Rough figures, taken from calculations and perturbed at random.

The approximate r2SCAN result for the segregation energy E_seg from the GaAs interior of the Al0.25Ga0.75As/GaAs(001) heterojunction with an interfacial Cu interstitial (0.78×10¹⁴ per cm²) is -0.03 eV.
Method: approximate HSE06 with spin–orbit coupling; property: shift in the Schottky barrier for electrons; structure: an amorphous Ti0.50Si0.50 contact on Si (sample 3) with B in place of the Si atom at site 2 in the film (adjacent to 4 Ti and 4 Si); value: 0.03 eV.
In the case of Mn in place of Al, Ga or In at the interface of In0.5Al0.5As on In0.5Ga0.5As(001) (1.44×10¹⁴ per cm²), the segregation energy E_seg from the In0.5Al0.5As interior from approximate HSE06 is -0.05 eV.
We report the approximate PBE0 binding energy (La_Ca^1+ + O_F^1- ⇌ (La_Ca-O_F)^0, > 0 is attractive) for an O_F-La_Ca pair in fluorite calcium difluoride as about 1.6 eV.
Going by approximate HSE06 with spin–orbit coupling, the CBO (Si0.5Ge0.5 relative to Ge) for Ge/Si0.5Ge0.5 on Ge(001) should be -0.49 eV.
In the case of Al migration by the vacancy mechanism in Ir (Fm-3m, fcc, on Ir's site, paired with a vacancy of Ir), the activation energy of diffusion from approximate r2SCAN is 4.2 eV.
With the approximate HSE06 functional, the metastable (2+/3+) CTL below the CBM for a H_i-V_O pair in baddeleyite-type hafnium(IV) oxide works out to 2.6 eV.
Note that the approximate r2SCAN migration barrier height along [0 1 0] for diffusion of interstitial manganese in β-gallium sesquioxide (C2/m, #12, +3 charge state, unpaired electrons: 4) is 0.49 eV.
Entry for Ni3Ca on amorphous Al2O3 (remark: a learned potential made the glass): approximate r2SCAN W_sep (unrelaxed) = 1.84 J m⁻².
The short answer is that the approximate HSE06 (1+/2+) CTL below the CBM for a F_N-C_N pair in gallium mononitride is 3.32 eV.
Method: approximate HSE06; property: (0/2+) CTL above the VBM; structure: a vacancy of Sb next to interstitial H in zinc-blende GaSb (F-43m) (remark: v_Sb–H_i can rearrange into a lower defect); value: about 0.38 eV.
Note on a H_i-Ag_Si pair in elemental silicon: binding energy (neutral pair from neutral constituents, > 0 is attractive) with approximate HSE06 is about 1.57 eV.
The binding energy (neutral pair from neutral constituents, > 0 is attractive) for P on Si's site next to interstitial H in HfSiO4 (I41/amd), according to approximate HSE06, is 4.43 eV.
The predicted segregation energy E_seg from the Si0.25Ge0.75 interior for the O interstitial at the interface between the Ge layer and the underlying Si0.25Ge0.75(001) (1.59×10¹⁴ per cm²) (remark: the alloy is an ordered stand-in), using approximate r2SCAN, is 0.05 eV.
With exchange and correlation described by approximate r2SCAN, the E(d = 4.05 Å) − E(nearest pair) for q = -3 (lowest found) for a N_O-Ca_Zr pair in m-zirconium(IV) oxide is about -0.15 eV.
Method: approximate r2SCAN; property: solute segregation energy at the strongest trapping site; structure: the Ir(Si) alloy at 550 K; value: -1.35 eV.
Approximate HSE06 puts the segregation energy E_seg from the Si0.5Ge0.5 interior for substitutional B on Ge or Si sites at the Si0.5Ge0.5/Si(111) interface (1.95×10¹⁴ per cm²) (remark: the alloy is an ordered stand-in) at -0.02 eV.
